triclinic C14H18N2OS [P-1, No. 2] was studied in ML-r2SCAN+rVV10, where its effective mass of holes equals 10.1 m0.